Compound & Symmetry & Case & Theory & Remark & Result \\
\hline
TaN (110) contact to MoSe2 monolayer & - & - & ML-r2SCAN+rVV10 & - & unrelaxed work of adhesion 1.43 J m-2 \\
Cr5O8 & P1 & - & ML-r2SCAN+U & - & G 102 GPa \\
amorphous 48.6SiO2-40.9SrO-10.5Al2O3 (mol%) & - & - & ML-r²SCAN & a learned potential made the glass & energy of formation per atom -3.15 eV per atom \\
Ba0.5Pb0.5Zr0.5Sn0.5O3/PbTiO3 heterojunction, coherently strained to (001)-oriented LaGaO3 & - & - & an ML model of a dielectric-dependent hybrid + SOC & this method failed a lab check & E_c(PbTiO3) - E_c(Ba0.5Pb0.5Zr0.5Sn0.5O3) -1.22 eV \\
Li2HfTe3 & C2/m & (111) surface plane & ML-r²SCAN & - & specific surface energy 0.33 J m-2 \\
Li2CaMnV4CdO15 & P2/m & - & ML-r2SCAN+U & - & m_e* 8.2 m0 \\
LaPtAuIn2 & P4/nmm & - & ML-r²SCAN & - & plasma energy ħω_p 4.49 eV \\
Al (110) contact to MoSSe monolayer (S side down) & - & - & ML-r2SCAN+rVV10 with HSE06 band edges & this method failed a lab check & Schottky barrier to the conduction band 0.27 eV \\